Within ML-r²SCAN+rVV10, C9H11V3F2S (Cc) is found to have a hole effective mass of 19.2 mₑ.

Within ML-PBE0, O vacancy in Sc2O3 (R-3c) (remark: further charges may be stable) is found to have an E(0/1+) - E<sub>VBM</sub> of 4.44 eV.